ML-DFT (r2SCAN) gives monoclinic Ba₂YMn₄BiO₁₀ (C2) a bulk modulus of 115 GPa.

ML-DFT (r2SCAN) predicts that monoclinic Al₉Ga₂C₆ (P2/m) has a bulk modulus of 120 GPa.

ML-DFT (r2SCAN) gives tetragonal Sc₃Au₂ (I4/mmm) a bulk modulus of 96 GPa.

ML-r2SCAN+rVV10 predicts that tetragonal Sc₁₄CrBi₇Pt₁₉ (P4/mbm) has a bulk modulus of 128 GPa.